Estimated by a model fitted to DFT

A pair made of a substitutional S impurity and a substitutional Pd impurity in silicon-I was studied in ML-predicted hybrid DFT (HSE06) (remark: shallow levels aren't counted), where its ε(0/+) − Ev equals 0.67 eV. Be on Si's site next to Sr on Si's site in beta-Si3N4 (space group P63/m) was studied in estimated hybrid DFT (HSE06) (remark: shallow levels aren't counted), where its ε(0/+) − Ev equals 0.69 eV. A pair made of an interstitial N atom and Ta substituting for Hf in HZO (space group Pc) (atomically ordered alloy) was studied in ML-estimated hybrid DFT (HSE06) (remark: shallow levels aren't counted), where its ε(2+/3+) − Ev equals 1.74 eV. Within ML-predicted hybrid DFT (HSE06), a pair made of an interstitial Fe atom and W substituting for Al in corundum (aluminium oxide) (remark: shallow levels aren't counted) is found to have an ε(+/2+) − Ev of 4.12 eV.